Machine-learning estimates, not calculations

Compound & Functional & Remark & Result \\
\hline
Nb$_6$C$_5$(110)/RuB$_2$(100) & surrogate r²SCAN+rVV10 & - & work of interfacial separation 3.69 J/m^2 \\
TaNi$_2$(110)/Pr$_2$O$_2$Te(103) & surrogate r²SCAN+rVV10 & this method failed a lab check: work of separation & work of interfacial separation 1.82 J/m^2 \\
I4/mcm CoSn2(100) on Fm-3m Co(111) & surrogate r²SCAN+rVV10 & - & work of interfacial separation 2.25 J/m^2 \\
fcc Co(111)/LaLuO$_3$(001) & surrogate r²SCAN+rVV10 & this method failed a lab check: work of separation & work of interfacial separation 1.55 J/m^2 \\
Tl(0001)/Sn-terminated Ti$_2$SnC(0001) interface & surrogate r²SCAN+rVV10 & this method has passed no lab check, and failed one on pairs that react & work of separation (WoS) 1.18 J/m^2 \\
Dy(0001)/V$_3$Sn(111) & surrogate r²SCAN+rVV10 & - & work of interfacial separation 3.28 J/m^2 \\
P6322 Ni3N(10-11) on Pm-3m LaZn(110) & surrogate r²SCAN+rVV10 & - & work of interfacial separation 3.6 J/m^2 \\
P4/nmm Ta2Se(001) on R-3m RbTmO2(10-11) & surrogate r²SCAN+rVV10 & this method failed a lab check: work of separation & work of interfacial separation 0.29 J/m^2 \\
TmIn$_3$(111)/LuPd(111) & surrogate r²SCAN+rVV10 & - & work of interfacial separation 2.34 J/m^2 \\
InTe(100)/Cu$_2$CdSnTe$_4$(101) & surrogate r²SCAN+rVV10 & this method failed a lab check: work of separation & work of interfacial separation 0.6 J/m^2 \\
Ir$_3$Si(001)/Ti$_2$O(01$\bar{1}$1) & surrogate r²SCAN+rVV10 & - & work of interfacial separation 5.46 J/m^2 \\
Ta(110)/Sr-terminated SrMoO$_3$(001) interface & surrogate r²SCAN+rVV10 & this method has passed no lab check, and failed one on pairs that react & work of separation (WoS) 1.74 J/m^2 \\
Ag$_2$ZnSnS$_4$(001)/Sb$_2$S$_3$(100) & surrogate r²SCAN+rVV10 & - & work of interfacial separation 0.41 J/m^2 \\
CoPt(001)/cubic CdS(100) & surrogate r²SCAN+rVV10 & this method failed a lab check: work of separation & work of interfacial separation 2.43 J/m^2 \\
TaAs(103)/Mo$_2$N(100) & surrogate r²SCAN+rVV10 & - & work of interfacial separation 2.71 J/m^2 \\
Fe$_3$Al(100)/Ca$_4$P$_2$O(001) & surrogate r²SCAN+rVV10 & this method failed a lab check: work of separation & work of interfacial separation 1.61 J/m^2 \\
TiAl(110)/PbCl$_2$(100) & surrogate r²SCAN+rVV10 & this method failed a lab check: work of separation & work of interfacial separation 1.08 J/m^2 \\
MgI$_2$(0001)/Sr$_4$P$_2$O(101) & surrogate r²SCAN+rVV10 & - & work of interfacial separation 0.33 J/m^2 \\
Ti$_2$O(0001)/Cr$_2$O$_3$(0001) & surrogate r²SCAN+rVV10 & this method failed a lab check: work of separation & work of interfacial separation 4.09 J/m^2 \\
Rh(001) on TiSi(110) (FeB structure) & surrogate r²SCAN+rVV10 & this method has passed no lab check, and failed one on pairs that react & work of separation (WoS) 4.77 J/m^2 \\
Mg(0001)/CaTiO$_3$(100) & surrogate r²SCAN+rVV10 & this method failed a lab check: work of separation & work of interfacial separation 1.02 J/m^2 \\
Pm-3m TaIr3(111) on Pm-3m ScPt3(111) & surrogate r²SCAN+rVV10 & - & work of interfacial separation 5.46 J/m^2 \\
LiCoO₂ (0001) (R3̄m) with a MoTe₂ (0001) (P6₃/mmc) overlayer & surrogate r²SCAN+rVV10 & - & work of interfacial separation 0.41 J/m^2 \\
Ba$_3$P$_2$O$_8$(0001)/MgO$_2$H$_2$(0001) & surrogate r²SCAN+rVV10 & - & work of interfacial separation 0.73 J/m^2 \\
ZnPdF$_6$(01$\bar{1}$2)/BaSb$_2$O$_6$(10$\bar{1}$1) & surrogate r²SCAN+rVV10 & - & work of interfacial separation 0.58 J/m^2 \\
Ga(010)/Ti$_2$N(110) interface & surrogate r²SCAN+rVV10 & this method has passed no lab check, and failed one on pairs that react & work of separation (WoS) 3.27 J/m^2 \\
P21/c As2Se3(010) on Fmmm Rb2P3(111) & surrogate r²SCAN+rVV10 & - & work of interfacial separation 0.46 J/m^2 \\
WC(10$\bar{1}$0)/V$_2$AlC(0001) & surrogate r²SCAN+rVV10 & - & work of interfacial separation 6.43 J/m^2 \\
Pnma PtSi(100) on P-6m2 NbN(10-10) & surrogate r²SCAN+rVV10 & - & work of interfacial separation 1.95 J/m^2 \\
Ti$_2$O$_3$(11$\bar{2}$0)/ZrCoBi(110) & surrogate r²SCAN+rVV10 & this method failed a lab check: work of separation & work of interfacial separation 1.63 J/m^2 \\
RuAl(110) on B-ended Mo2B(001) (CuAl2 structure) & surrogate r²SCAN+rVV10 & this method has passed no lab check, and failed one on pairs that react & work of separation (WoS) 4.48 J/m^2 \\
Pm-3n Nb3Te(100) on Pm-3m NdZn(110) & surrogate r²SCAN+rVV10 & - & work of interfacial separation 2.74 J/m^2 \\